Estimated by a model fitted to DFT

1. zircon, ZrSiO4, S_O substitutional defect next to Ga at a site normally held by Zr: surrogate HSE06 (remark: shallow levels aren't counted) thermodynamic charge transition level (+1/-1) from the valence band 2.09 eV
2. 2H-MoS2 (space group P63/mmc), Ti at a site normally held by Mo directly beside one Y atom in place of a host Mo atom: ML-HSE06 fixed-charge binding energy for Ti_Mo(0) + Y_Mo(-1) → Ti_Mo–Y_Mo(-1) 0.39 eV
3. α-quartz SiO2, nitrogen interstitial beside a Nb_Si substitution: ML-estimated HSE06 complex binding energy, Nb_Si(-1) + N_i(-1) → Nb_Si–N_i(-2) -0.02 eV
4. Si2N2O (space group Cmc21), nearest-neighbor pair of substitutional rhenium on the silicon sublattice and fluorine in place of one oxygen atom: estimated HSE06 (remark: shallow levels aren't counted) +2/+1 level below the conduction band minimum 4.72 eV
5. wurtzite AlN, Cl atom at an interstitial site beside substitutional Ti on the Al sublattice: ML-predicted HSE06 neutral-state association energy 1.77 eV
6. A-La2O3, Ga_La-N_O pair: ML-estimated HSE06 binding energy (positive if they attract) (Ga_La(0) + N_O(+4) → Ga_La–N_O(+4)) 1.44 eV
7. monoclinic HfO2, nearest-neighbor pair of W at a Hf site and C at an O site: ML-HSE06 binding energy of the complex formed via C_O(-2) + W_Hf(+1) → C_O–W_Hf(-1) 2 eV
8. Hf0.5Zr0.5O2 in hafnia's polar orthorhombic form, with Hf and Zr in alternate (001) planes, Li occupying one Zr site and one Ba atom in place of a host Hf atom side by side: ML-HSE06 (remark: shallow levels aren't counted) transition level above valence band (-3/-5) 2.44 eV
9. monoclinic ZrO2 (space group P21/c), Zr monovacancy immediately neighbouring Zn occupying one Zr site: estimated HSE06 (remark: shallow levels aren't counted) ε(-1/-2) above the valence band maximum 1.54 eV
10. zinc-blende InP, Ni-on-In substitution in the first coordination shell of the B-on-In substitution: ML-estimated HSE06 (remark: shallow levels aren't counted) location of ε(+1/0) above the valence band edge 0.09 eV
11. cubic BAs (space group F-43m), selenium atom occupying an arsenic site beside hafnium in place of one boron atom: estimated HSE06 (remark: shallow levels aren't counted) transition level above valence band (+2/0) 1.08 eV
12. zinc-blende AlAs (space group F-43m), C on As's site next to interstitial Cr: surrogate HSE06 binding energy of the neutral pair 2.09 eV
13. bixbyite In2O3, 1NN complex of a single Sn atom replacing In with O substituting for In: ML-estimated HSE06 fixed-charge binding energy (q = +2) 0.05 eV
14. bixbyite Sc2O3, complex of tellurium replacing an oxygen atom and a vacant scandium site: ML-estimated HSE06 binding energy associated with Te_O(+2) + v_Sc(0) → Te_O–v_Sc(+2) 5.71 eV
15. 4H-SiC (space group P63mc), one Te atom in place of a host C atom immediately neighbouring substitutional P on the Si site: ML-HSE06 complex binding energy for total charge +1 0.85 eV
16. fluorite CaF2, Na substituting for Ca adjacent to one I atom in place of a host F atom: ML-predicted HSE06 (remark: shallow levels aren't counted) 0/-1 level relative to the VBM 3.21 eV
17. zinc-blende ZnS, Br on interstitial sites [-1]: estimated r2SCAN migration barrier 0.63 eV
18. β-Si3N4, Ti-on-Si substitution immediately neighbouring Lu at a site normally held by Si: ML-HSE06 pair binding energy (Lu_Si(-1) + Ti_Si(-1) → Lu_Si–Ti_Si(-2)) -0.52 eV
19. beta-Ga2O3, Cl at a site normally held by O next to Se on the O sublattice: ML-estimated HSE06 (remark: shallow levels aren't counted) +5/+3 level relative to the VBM 0.47 eV
20. TaN, vacancy-assisted Pd on N sites (with V_N), WC-type: ML-estimated r2SCAN migration barrier 4.8 eV
21. germanium, substitutional Be on the Ge sublattice paired with Zn at a Ge site: ML-HSE06 (remark: shallow levels aren't counted) location of ε(-2/-3) above the valence band edge 0.41 eV
22. hafnon, HfSiO4, H interstitial beside Cu substituting for Hf: ML-estimated HSE06 binding energy of the complex formed via Cu_Hf(0) + H_i(+1) → Cu_Hf–H_i(+1) 0.94 eV
23. alpha-SnO (space group P4/nmm), complex of a Be atom occupying a Sn site and Hf at a Sn site: ML-predicted HSE06 binding energy (attraction positive) for Be_Sn(0) + Hf_Sn(0) → Be_Sn–Hf_Sn(0) 0.15 eV
24. bulk 2H-WS2, first-neighbour pair formed by the Be_i defect and one Cl atom in place of a host S atom: surrogate HSE06 binding energy (attraction positive) for Cl_S(+1) + Be_i(0) → Cl_S–Be_i(+1) 0.32 eV